Machine-learning estimates for possibly hypothetical materials (not simulated directly).

amorphous Si₀.₆Ca₀.₄O₁.₆/Si interface by ML-r²SCAN with hybrid band edges (remark: a learned potential made the glass; this method failed a lab check) -> electron barrier 2.3 eV
amorphous Hf₀.₇Lu₀.₃O₁.₈₅/GaN interface by ML-r²SCAN with hybrid band edges (remark: a learned potential made the glass; this method failed a lab check) -> electron barrier 1.8 eV
amorphous Y₀.₉Hf₀.₁O₁.₅₅/Si interface by ML-r²SCAN with hybrid band edges (remark: a learned potential made the glass; this method failed a lab check) -> electron barrier 1.6 eV
amorphous B₂Zn₂O₅/SiGe₃ interface by ML-r²SCAN with hybrid band edges (remark: a learned potential made the glass; this method failed a lab check) -> electron barrier 1.7 eV
amorphous Si0.8B0.2O1.9 on GaN by ML-r²SCAN with hybrid band edges (remark: a learned potential made the glass; this method failed a lab check) -> electron barrier 4.2 eV
amorphous La0.6Hf0.4O1.7 on InAlAs2 by ML-r²SCAN with hybrid band edges (remark: a learned potential made the glass; this method failed a lab check) -> electron barrier 1.9 eV
amorphous Sr₀.₇Al₀.₃O₀.₈₄N₀.₂₁/1L WS₂ interface by ML-r²SCAN with hybrid band edges (remark: a learned potential made the glass; this method failed a lab check) -> electron barrier 2.2 eV
amorphous Si₀.₉Ba₀.₁O₁.₉/1L MoS₂ interface by ML-r²SCAN with hybrid band edges (remark: a learned potential made the glass; this method failed a lab check) -> electron barrier 2.9 eV
amorphous Hf₀.₅Mg₀.₅O₀.₉₁N₀.₃₉/GaN interface by ML-r²SCAN with hybrid band edges (remark: a learned potential made the glass; this method failed a lab check) -> electron barrier 1.1 eV
amorphous Zr₀.₉Hf₀.₁O₂/1L MoS₂ interface by ML-r²SCAN with hybrid band edges (remark: a learned potential made the glass; this method failed a lab check) -> electron barrier 1.9 eV
amorphous Ta₀.₉Sc₀.₁O₂.₄/GaSb interface by ML-r²SCAN with hybrid band edges (remark: a learned potential made the glass; this method failed a lab check) -> electron barrier 1.4 eV
amorphous Ta₀.₇Ge₀.₃O₁.₁₅/GaN interface by ML-r²SCAN with hybrid band edges (remark: a learned potential made the glass; this method failed a lab check) -> electron barrier 1.0 eV
amorphous Nb₀.₉Mg₀.₁O₁.₄₃N₀.₆₁/GaN interface by ML-r²SCAN with hybrid band edges (remark: a learned potential made the glass; this method failed a lab check) -> electron barrier 0.2 eV
amorphous B₀.₈Ta₀.₂O₁.₇/1L MoSe₂ interface by ML-r²SCAN with hybrid band edges (remark: a learned potential made the glass; this method failed a lab check) -> electron barrier 1.5 eV
amorphous Ti₀.₆Tb₀.₄O₁.₈/1L MoSe₂ interface by ML-r²SCAN with hybrid band edges (remark: a learned potential made the glass; this method failed a lab check; 4f levels left out) -> electron barrier 1.3 eV
amorphous CaO/InGaAs₂ interface by ML-r²SCAN with hybrid band edges, after melting in r²SCAN (remark: this method failed a lab check) -> electron barrier 2.1 eV